Output of a DFT surrogate for real and hypothetical materials:

Ru₂YNb₂Si₃ (P6̄m2, No. 187) by ML-r²SCAN -> B0 179 GPa
Sc₂Ca₆S₉ (C2/c, No. 15) by ML-r2SCAN+rVV10 -> B0 63 GPa
Sc6PtGa2 (Immm) by ML-GGA-PBEsol -> B0 82 GPa
Ti₂PbO₆ (P3̄1m, No. 162) by ML-r²SCAN -> B0 182 GPa
CaCd₇O₈ (P4/mmm, No. 123) by ML-r2SCAN+U -> B0 139 GPa
Ti₆Al₂₂GaGdO₄₈ (P1, No. 1) by ML-r²SCAN -> B0 208 GPa
Na2NH (Pnma) by ML-r²SCAN -> B0 29 GPa
Y₂La₄Ge₆Te₃ (R3̄m, No. 166) by ML-r²SCAN -> B0 60 GPa
AuPd₅Mn₄ (C2/m, No. 12) by ML-r²SCAN -> B0 145 GPa
Zn₂Co (I4/mmm, No. 139) by ML-r²SCAN -> B0 122 GPa
samarium(III) oxyiodide (P4/nmm, No. 129) by ML-r2SCAN+rVV10 -> B0 36 GPa
RbBPO₄F (Cc, No. 9) by ML-r²SCAN -> B0 41 GPa